Rough figures, taken from calculations and perturbed at random

| Formula | Symmetry | System | Functional | Remark | Result |
|---|---|---|---|---|---|
| monoclinic HfO2 | - | C substituting for O next to In on the Hf site | approximate HSE06 | - | binding energy (positive if they attract) (C_O(-2) + In_Hf(-1) → C_O–In_Hf(-3)) -0.05 eV |
| 4H-SiC | P63mc | germanium on the silicon site paired with titanium on the silicon site | approximate HSE06 | - | binding energy (positive if they attract) (Ge_Si(0) + Ti_Si(0) → Ge_Si–Ti_Si(0)) 0.33 eV |
| baddeleyite (ZrO2) | - | vacancy on the O sublattice immediately neighbouring a single Ga atom replacing Zr | approximate HSE06 | - | binding energy (positive if they attract) (Ga_Zr(-1) + v_O(+2) → Ga_Zr–v_O(+1)) 1.19 eV |
| α-GaN | - | complex of substitutional As on the N sublattice and a C_Ga substitution | approximate HSE06 | As_N–C_Ga can rearrange into a lower defect | defect-pair binding energy for As_N(+1) + C_Ga(+2) → As_N–C_Ga(+3) 1.74 eV |